At the ML-r2SCAN meta-GGA level, a Ta3Pt electrode on HfO2 (remark: a learned potential made the glass; this method failed a lab check) shows an effective work function of 3.80 eV.